Estimates from a network trained on simulations for real and hypothetical materials:

At the ML-DFT (r2SCAN) level, Mg3Ta5In2Pd4Ru6 [P-3m1] shows a Drude plasma energy ħΩ_p of 2.70 eV. According to ML-r2SCAN+rVV10 with HSE06 band edges, an orthorhombic Sb₂Se₃ (100)/Al (110) (Fd3̄m) junction has an E_v(Sb₂Se₃) - E_v(Al) of -0.36 eV. According to ML-r2SCAN+rVV10, Tl/V site exchange in Tl₂VIn₆ [P4₂/mnm] (charge: 0) has an energy required to interchange two atoms on nearby lattice sites of 1.03 eV. According to ML-r2SCAN+D4, Zr₃Cu₂Ge₃MoAs₃ [P4/nmm] has a predicted E_g of 0.00 eV.